monolayer GaSe in contact with NiSi<sub>2</sub> (110) / ML-r²SCAN+rVV10 / ideal work of separation (unrelaxed): 0.33 J/m²
monolayer PtS2 on Ti3C2Cl2 / ML-r²SCAN+rVV10 / ideal work of separation (unrelaxed): 0.23 J/m²
monolayer PdSe<sub>2</sub> in contact with WSi<sub>2</sub> (110) / ML-r²SCAN+rVV10 / ideal work of separation (unrelaxed): 2.38 J/m²
monolayer PbI<sub>2</sub> in contact with ZrTe<sub>2</sub> / ML-r²SCAN+rVV10 / ideal work of separation (unrelaxed): 0.20 J/m²
monolayer α-In<sub>2</sub>Se<sub>3</sub> (octahedral In down) in contact with NbC (100) / ML-r²SCAN+rVV10 / ideal work of separation (unrelaxed): 0.87 J/m²
monolayer h-BN on Nb(110) / ML-r²SCAN+rVV10 / ideal work of separation (unrelaxed): 1.01 J/m²
monolayer SnO in contact with Ta<sub>2</sub>Se / ML-r²SCAN+rVV10 / ideal work of separation (unrelaxed): 0.23 J/m²
monolayer BiOI on Ir(111) / ML-r²SCAN+rVV10 / ideal work of separation (unrelaxed): 0.59 J/m²
monolayer arsenene in contact with Nb (110) / ML-r²SCAN+rVV10 / ideal work of separation (unrelaxed): 2.81 J/m²
monolayer PtTe<sub>2</sub> in contact with Pd (111) / ML-r²SCAN+rVV10 / ideal work of separation (unrelaxed): 1.93 J/m²
monolayer GeS in contact with Cu (110) / ML-r²SCAN+rVV10 / ideal work of separation (unrelaxed): 1.72 J/m²
monolayer WS<sub>2</sub> in contact with ZrSiTe / ML-r²SCAN+rVV10 / ideal work of separation (unrelaxed): 0.28 J/m²